Properties predicted by machine learning for known or invented materials:

* Fe (110) coating on V-terminated 211 MAX-type V2AlC (0001): ML-r2SCAN+rVV10 (remark: this method failed a lab check) work of interfacial separation per unit area 5.3 J/m2
* Mg (0001) coating on MnP-type NiSi (111): ML-r2SCAN+rVV10 (remark: this method failed a lab check) work of interfacial separation per unit area 2.2 J/m2